* Pt2Al2Si in P3m1: ML-r2SCAN r2SCAN plasma frequency 5.51 eV